* vanadium selenide VSe5 (space group No. 63): ML-r²SCAN+rVV10 estimated band gap 0.00 eV
* K5BiPd2W2S12 (space group No. 2), (001) facet: ML-r²SCAN+rVV10 ionization potential (IP) 4.96 eV
* tin oxide SnO2 (space group No. 60), (010) facet, from the bulk band edges: ML-DFT (r2SCAN) ionization potential (IP) 7.84 eV
* perovskite InCrO3: ML-r²SCAN+U shear modulus μ 98 GPa
* calcium tin oxide CaSnO3 (space group No. 161), (01-12) facet: ML-DFT (r2SCAN) ionization potential (IP) 5.39 eV
* Hf4CuSi4/AlSb(110) interface: ML-r²SCAN with HSE06 band edges (remark: this method failed a lab check) n-type SBH 0.83 eV
* Mn2SBr2 (space group No. 164), (01-11) facet, from the bulk band edges: ML-r²SCAN+rVV10 ionization potential (IP) 6.02 eV
* lead tin sulfide PbSnS4 (space group No. 91): ML-DFT (r2SCAN) shear modulus μ 22.6 GPa
* BePt gate on HfO2: ML-DFT (r2SCAN) (remark: a learned potential made the glass; this method failed a lab check) effective workfunction Φ_eff 4.11 eV
* Sc12BiSb3As4 (space group No. 129): ML-r²SCAN+rVV10, from the Fermi surface mean intraband plasma frequency 2.43 eV
* strontium cerium platinum oxide Sr2CePtO6 (space group No. 12): ML-hybrid DFT (HSE06) estimated band gap 2.81 eV
* strontium lanthanum fluoride SrLaF7 (space group No. 11): ML-DFT (r2SCAN) (remark: without LO-TO splitting) highest optical phonon frequency at Γ 494 cm-1
* amorphous Si0.44Ti0.32Sr0.24Ox: ML-DFT (r2SCAN) (remark: a learned potential made the glass) per-atom formation energy -3.10 eV/atom
* Pd3B/AlN(0001) interface: ML-r²SCAN with HSE06 band edges (remark: this method failed a lab check) n-type SBH 2.84 eV
* ordered Li2Sr0.5Ca0.5SiO4 (space group No. 57): ML-hybrid DFT (HSE06) estimated band gap 6.71 eV
* Cs25Ga9B6Se35 (space group No. 2): ML-r²SCAN+rVV10 hole mass 16.0 m_e